Estimates, from a fitted model

Columns: ML-estimated bandgap [eV]; ML-estimated bulk modulus [GPa]
ErAsH₅CO₇ = 5.38 44.8
Gd₂CaO₄ = 5.30 112
CuTm₁.₉Er₀.₁O₄ = 1.79 149
LaZn₃Sb₃ = 0.07 54
CdAgRhSe3 = 0.72 70
P2₁2₁2₁ AgErS₂ = 2.41 64
Mn₃H₃PbC₁₂ = 2.10 45.5
Hf₀.₃₉Ti₀.₆₁Se₂ = 0.24 39.1